a-SiCaMgON (23.2 at.% Si, 14.4 at.% Ca, 8.8 at.% Mg, 22 at.% O and 31.7 at.% N); ML-r²SCAN+rVV10 (remark: a learned potential made the glass); mean bond length: 2.08 Å
amorphous Al48Si29Y23 oxide; ML-r²SCAN+rVV10 (remark: a learned potential made the glass); mean bond length: 1.92 Å
amorphous Fe87B7Si6; ML-DFT-r2SCAN (remark: a learned potential made the glass); mean bond length: 2.55 Å
amorphous silicon titanium aluminum oxide (Ti/(Si+Ti+Al) = 0.37, Al/(Si+Ti+Al) = 0.13); ML-r²SCAN+rVV10 (remark: a learned potential made the glass); mean bond length: 1.74 Å
a-Te-Ti-O (cation ratio Te:Ti = 58:42); ML-r²SCAN+rVV10 (remark: a learned potential made the glass); mean bond length: 1.94 Å
amorphous lanthanum zirconium aluminum hafnium oxide (Zr/(La+Zr+Al+Hf) = 0.32, Al/(La+Zr+Al+Hf) = 0.21, Hf/(La+Zr+Al+Hf) = 0.08); ML-r²SCAN+rVV10 (remark: a learned potential made the glass); mean bond length: 2.25 Å
Co-Fe-Nb amorphous alloy (26 at.% Fe and 9 at.% Nb, balance Co); ML-DFT-r2SCAN (remark: a learned potential made the glass); mean bond length: 2.57 Å
amorphous Ti39Zr38Sn13Si10 oxide; ML-r²SCAN+rVV10 (remark: a learned potential made the glass); mean bond length: 2.02 Å
a-Sn-N-O (26 at.% N and 13 at.% O, balance Sn, density 2.383 g/cm³); ML-r²SCAN+rVV10 (remark: a learned potential made the glass); mean bond length: 2.27 Å
a-Te-Ge-Sb (31 at.% Ge and 21 at.% Sb, balance Te); ML-r²SCAN+rVV10 (remark: a learned potential made the glass); mean bond length: 2.77 Å
amorphous germanium gallium tin zinc oxide (Ga/(Ge+Ga+Sn+Zn) = 0.29, Sn/(Ge+Ga+Sn+Zn) = 0.16, Zn/(Ge+Ga+Sn+Zn) = 0.13); ML-r²SCAN+rVV10 (remark: a learned potential made the glass); mean bond length: 1.90 Å
amorphous aluminum boron phosphorus oxide (B/(Al+B+P) = 0.17, P/(Al+B+P) = 0.08); ML-r²SCAN+rVV10 (remark: a learned potential made the glass); mean bond length: 1.73 Å
amorphous zinc aluminum indium oxide (Zn0.88Al0.07In0.05O1.06); ML-r²SCAN+rVV10 (remark: a learned potential made the glass); mean bond length: 1.98 Å
a-AlSiHfON (23.4 at.% Al, 11.5 at.% Si, 3.5 at.% Hf, 54.9 at.% O and 6.8 at.% N); ML-r²SCAN+rVV10 (remark: a learned potential made the glass); mean bond length: 1.81 Å
a-Te-Ge-Se (38 at.% Ge and 17 at.% Se, balance Te); ML-r²SCAN+rVV10 (remark: a learned potential made the glass); mean bond length: 2.60 Å
amorphous Zn26Si6S43Te25; ML-r²SCAN+rVV10 (remark: a learned potential made the glass); mean bond length: 2.39 Å
Ta-Si-Ti-Zr amorphous alloy (19 at.% Si, 17 at.% Ti and 9 at.% Zr, balance Ta); ML-DFT-r2SCAN (remark: a learned potential made the glass); mean bond length: 2.94 Å
amorphous Y40Si35Zr25 oxide; ML-r²SCAN+rVV10 (remark: a learned potential made the glass); mean bond length: 2.09 Å
a-Te-Si-As (21 at.% Si and 16 at.% As, balance Te); ML-r²SCAN+rVV10 (remark: a learned potential made the glass); mean bond length: 2.58 Å
Fe-Co-Nb-Zr amorphous alloy (18 at.% Co, 13 at.% Nb and 4 at.% Zr, balance Fe); ML-DFT-r2SCAN (remark: a learned potential made the glass); mean bond length: 2.66 Å
a-ZrHfLaAlON (17.8 at.% Zr, 7.4 at.% Hf, 7 at.% La, 6.6 at.% Al, 42.3 at.% O and 19 at.% N); ML-r²SCAN+rVV10 (remark: a learned potential made the glass); mean bond length: 2.19 Å
amorphous In57Zn27Ga16 oxide; ML-r²SCAN+rVV10 (remark: a learned potential made the glass); mean bond length: 2.08 Å
amorphous Fe61Si19B11W9; ML-DFT-r2SCAN (remark: a learned potential made the glass); mean bond length: 2.53 Å
Zr4Pd amorphous alloy; ML-DFT-r2SCAN (remark: a learned potential made the glass); mean bond length: 3.14 Å